# Learned estimates of DFT results for known or invented materials (not simulated directly)

Within ML-r²SCAN with HSE06 band edges, a substitutional Cu impurity at the Zn site (Cu_Zn) in ordoñezite (zinc antimonate) (remark: further charges may be stable) is found to have a transition level above valence band (+1/0) of 1.2 eV.